Rough figures, taken from calculations and perturbed at random

1. A-type La2O3, N substituting for O and Y at a site normally held by La side by side: approximate HSE06 (remark: the host may rearrange around N_O–Y_La(+4); the host may rearrange around N_O–Y_La(+3)) depth of the +4/+3 level below the CBM 3.41 eV